# Predictions of a model fitted to DFT for materials that may not exist (not first-principles results)

Calculations on YS2 [I4/mcm] with ML-r²SCAN+rVV10 yield a Young modulus of 119 GPa.
Calculations on a-Ti–Zr–O (23 at.% Ti, 10.3 at.% Zr and 66.7 at.% O) with ML-r²SCAN+rVV10 (remark: a learned potential made the glass) yield an average cation coordination number of 6.00.
Calculations on monoclinic C13H8AuN3S2 [No. 5] with ML-r²SCAN and r²SCAN+rVV10 yield an electronic part of the polarisability (αel) of 34.8 Å³ per formula unit.
With ML-r²SCAN shifted to the HSE06 gap, we obtain for orthorhombic PuCa2O4 [No. 55] an ideal solar conversion efficiency of a 0.5 micron thick PV cell without phonon-assisted absorption of 0.8 %.
With ML-DFT-r2SCAN, we obtain for Zr3Sc16SiN8O [Cmm2] a visible light transmittance of a 10 nm film of 41.2 %.
With ML-DFT-r2SCAN, we obtain for neutral Va(Si) in X1-Lu2SiO5 (Si-rich) a defect formation energy (no ionic relaxation) of 15.5 eV.
Calculations on CaCd2As2(0001) [P-3m1] covered by TmAu(110) [Pm-3m] with ML-r²SCAN+rVV10 with HSE06 band edges (remark: this method failed a lab check; 4f levels left out) yield a Schottky barrier Φp of 0.56 eV.
Calculations on Ge(P) in orthorhombic P [No. 64] with ML-DFT-HSE06 (remark: further charges may be stable) yield an Ec − ε(0/-) of 0.37 eV.
Calculations on the interface between Au(111) and TiSi-terminated Ti5Si3(0001) with ML-r²SCAN+rVV10 yield an interfacial separation of 1.96 Å.
With ML-DFT-r2SCAN, we obtain for Lu5Tl3 [P63/mcm] an average sound velocity of 1.93 km/s.
Calculations on Sr5Zn5Ga2 [C2/m] with ML-DFT-r2SCAN yield an unscreened plasma energy of the conduction electrons of 2.96 eV.
With ML-r²SCAN shifted to the HSE06 gap, we obtain for triclinic W4Mo2Na6O21 [No. 1] a νd of 28.1.
With ML-DFT-r2SCAN, we obtain for NaMn2H6 [Fm-3m] a maximum local magnetic moment of 3.12 Bohr magnetons.
With ML-DFT-r2SCAN, we obtain for tetragonal PdRuSrSi2 [No. 119] a minimum plasma energy ħω_p of 3.78 eV.
With ML-r²SCAN shifted to the HSE06 gap, we obtain for monoclinic ordered Ho2CSe0.5S0.5 [No. 5] an absorption threshold for vertical transitions at α = 10 μm⁻¹ of 1.51 eV.
Calculations on monoclinic Sc6GeAs3S2 [No. 12] with ML-r²SCAN+rVV10 yield an ε2 at 0.5 eV excluding the intraband (Drude) term of 3.48.
Calculations on tetragonal Sc2LaCaB8 [No. 107] with ML-DFT-r2SCAN yield a reflectivity at the dip of 33.8 %.
Calculations on the interface between TiN(001) and ZnWO4(010) with ML-r²SCAN+rVV10 yield an interfacial separation of 2.08 Å.
With ML-DFT-r2SCAN, we obtain for trigonal Sn4Pt3Pd [No. 164] an imaginary part of the relative permittivity at 633 nm of 15.9.
With ML-DFT-r2SCAN, we obtain for orthorhombic Bi2SnGa3Ca12N6 [No. 26] a cohesive energy of 3.87 eV/atom.
Calculations on monoclinic Tm3PrS6 [No. 11] with ML-r²SCAN shifted to the HSE06 gap with spin–orbit coupling yield a birefringence Δn at 589 nm of 0.043.
With ML-r²SCAN+rVV10, we obtain for orthorhombic La2SrSe4 [No. 62] a density-of-states mass md* for holes of 1.87 m0.
Calculations on monoclinic ordered Cs0.5K0.5SH [No. 6] with ML-DFT-r2SCAN yield a r2SCAN-calculated gap in the absence of spin-orbit effects of 3.72 eV.
Calculations on monoclinic MoBiO4Cl [No. 9] with ML-r²SCAN and HSE06 yield a RI of 2.07.